Estimates for ideal, clean interfaces

Calculations on Hf(0001) bonded to zircon-structured YVO₄(100) with ML-predicted r2SCAN+rVV10 (remark: this method failed a lab check: a work of adhesion's change between two substrates) yield an interface separation energy of 2.37 J m⁻².